{"formula": "Ti3SrO7", "sg": "Fdd2", "xc": "ML-r²SCAN", "effective mass of a hole (m*h) [mₑ]": 3.4}
{"formula": "C13H10N4O", "sg": "P-1", "xc": "ML-r2SCAN+rVV10", "effective mass of a hole (m*h) [mₑ]": 7.2}
{"formula": "TlCs2O2", "sg": "Imma", "xc": "ML-r²SCAN", "effective mass of a hole (m*h) [mₑ]": 2.41}
{"formula": "BaZnSnSe4", "sg": "Ama2", "xc": "ML-r²SCAN", "effective mass of a hole (m*h) [mₑ]": 1.02}
{"formula": "Rb2Sr2ICl5", "sg": "Amm2", "xc": "ML-r2SCAN+rVV10", "effective mass of a hole (m*h) [mₑ]": 3.06}
{"formula": "O5H9N3S", "sg": "Imm2", "xc": "ML-r2SCAN+rVV10", "effective mass of a hole (m*h) [mₑ]": 8.9}
{"formula": "KNaPdP2", "sg": "Cmcm", "xc": "ML-r²SCAN", "effective mass of a hole (m*h) [mₑ]": 0.55}
{"formula": "CdRuF6", "sg": "R-3", "xc": "ML-r²SCAN", "effective mass of a hole (m*h) [mₑ]": 12.5}